Learned estimates of DFT results for possibly hypothetical materials (not calculations):

[ML-DFT-r2SCAN] Mn5Pd4Si6 (space group Immm): imaginary part of the interband dielectric function at 5 eV = 8.5
[ML-r2SCAN+rVV10] tetragonal SnCa2SrN (space group P4/mmm, tetragonal): imaginary part of the interband dielectric function at 5 eV = 5.86